Read every value below as a machine-learned estimate of what the stated method would give, not as a calculation or measurement. Some random noise has been added.

Evaluating the pair binding energy for a single Mg atom replacing Be immediately neighbouring a vacancy on the Be sublattice in BeO (remark: all defects neutral) with ML-estimated HSE06 gives about 0.79 eV.
According to ML-estimated HSE06, the neutral-pair binding energy for substitutional Fe on the Sn site directly beside the Mo interstitial in rutile SnO2 equals about 5.12 eV.
With the ML-estimated HSE06 functional, the binding energy (energy released when two neutral defects form a neutral pair) for an adsorbed Zr atom paired with the Au-on-Mo substitution at nearest-neighbour distance in monolayer MoS2 works out to 5.3 eV.
The ML-estimated r2SCAN functional places the relaxed work of separation (cost per unit area of detaching the film, with the impurity on the more favourable face) for an overlayer of Pd(001) on bixbyite-type In2O3(110) with 11.0 atoms/nm² of S at the buried interface (remark: not checked against measurements) at 0.3 J/m².
